ML estimates for materials that may not exist.

We ran ML-r2SCAN+U on a learned potential's paths on migration of the oxygen vacancy in indium oxide (InO2) (Pnma) (path: the easiest) and found that its Em is 0.76 eV.
We ran ML-HSE06 with spin–orbit coupling on a Ge/Si0.3125Ge0.65625Sn0.03125 heterostructure (substrate: GaAs(110)) (remark: this method failed a lab check) and found that its valence band offset (Ge relative to Si0.3125Ge0.65625Sn0.03125) is 0.18 eV.